Estimates, from a fitted model

# ML-estimated ion-clamped dielectric constant
FeSeO$_{4}$ | 3.94
AgH$_{2}$BrCl$_{2}$ | 3.19
Sb$_{3}$Ru | 23.7
OBr | 3.78
LiGa0.99Ce0.01Se2 | 5.2
NiBi$_{0.3}$Sb$_{1.7}$Te$_{4}$ | 33.6
V$_{4}$SiS$_{8}$ | 11.3
GeO | 6.1
In(BO$_{2}$)$_{3}$ | 2.93
AlS | 5.9
Sb$_{2}$S | 19.4
Rh2PbMgO6 | 8.2
SrMn$_{0.21}$Ru$_{0.79}$O$_{3}$ | 7.9
ZrIn$_{3}$I$_{9}$O$_{29}$ | 4.09
HNdO$_{2}$ | 3.83
Al$_{0.28}$In$_{0.01}$La$_{0.03}$Ga$_{0.68}$N | 4.89